A machine-learned model estimated all of the following values to approximate the stated functional; they are not calculations or measurements. Some random noise has been added.

The relaxed adhesion energy (work per area to split the interface, minimized over which surface keeps the impurity) that estimated r2SCAN+rVV10 assigns to the Pb(111)-on-β-YF3-type YF3(111) interface carrying N impurities at 7.6e14 cm⁻² (remark: this method failed a lab check: a work of adhesion's change between two substrates) is 0.61 J/m2.
The table lists the estimated r2SCAN separation energy per unit area (after relaxation, impurity kept on the side that minimizes the energy) for Ta(110) on MgO(001) (rock salt structure) with 8.5 atoms/nm² of S between them (remark: not checked against measurements) as about 0.6 J/m2.
The predicted relaxed work of separation for a layer of Pt(001) on a substrate of monoclinic tungsten trioxide-type WO3(010) with B at a dose of 1.3e15 cm^-2 sandwiched between them (remark: this method failed a lab check: a work of adhesion's change between two substrates), using estimated r2SCAN+rVV10, is about 1.08 J/m².
Turning to W(110) in contact with SiO2(111) (α-cristobalite structure) across an interface containing an amount of N equivalent to 3/4 ML (remark: this method failed a lab check: a work of adhesion's change between two substrates), the estimated r2SCAN+rVV10 work of separation (relaxed separated slabs minus the joined interface, per unit area, with the impurity on its preferred side) amounts to 0.61 J/m².
With estimated r2SCAN+rVV10, the relaxed separation work (lower of the values for leaving the impurity on the film or on the substrate) for CoAl(110) bonded to V-ended aluminium diboride-type VB2(0001) with P at 9.4 atoms per nm² in between (remark: this method has passed no lab check, and failed one on pairs that react) is 2.9 J/m².
